ML-r²SCAN predicts that the NaSr2LaF8(213) surface (space group No. 139) has an IP of 8.07 eV. ML-r²SCAN predicts that the (001) surface of NaSmUO5 (space group P21/c) (remark: 4f levels left out) has an IP of 5.65 eV. ML-r²SCAN predicts that the Sr2Ca(BO3)2(11-2) surface (space group No. 12) has an IP of 4.89 eV. ML-r²SCAN predicts that the RbCuCdSiO4(001) surface (space group No. 14) has an IP of 3.57 eV. ML-r²SCAN gives the CsScO2(110) surface (space group No. 33) an IP of 3.25 eV. ML-r²SCAN+rVV10 predicts that the Sn4SiSe6(20-1) surface (space group No. 9) has an IP of 5.03 eV. ML-r²SCAN+rVV10 gives the CaSrTe2(010) surface (space group No. 63) an IP of 4.50 eV. ML-r²SCAN+rVV10 gives the (0001) surface of TlHg2Pb5Br14Cl (space group P-31m) an IP of 6.97 eV. ML-r²SCAN+rVV10 predicts that the cotunnite SrF2(011) surface has an IP of 8.06 eV. ML-r²SCAN+rVV10 predicts that the (0001) surface of Cs2Sr4Se5 (space group P-3m1) has an IP of 1.70 eV. ML-r²SCAN gives the CuAl2BiS2(213) surface (space group No. 119) an IP of 4.88 eV. ML-r²SCAN predicts that the (021) surface of Ba3La2Sb4 (space group Pnma) has an IP of 3.21 eV.